A fitted model's guesses for real and hypothetical materials (not first-principles results):

We ran ML-r²SCAN on HfNiSi2 [P21, No. 4] and found that its rms electron group velocity at EF is 3.59 ×10⁵ m/s.